Output of a DFT surrogate for known or invented materials

Formula	Method	Schottky barrier height for electrons [eV]
CuPd(110) on ScN(001) (rock salt structure)	ML-r2SCAN+rVV10 with HSE06 band edges	0.07
La(001) on LaOCl(001) (matlockite structure)	ML-r2SCAN+rVV10 with HSE06 band edges	0.68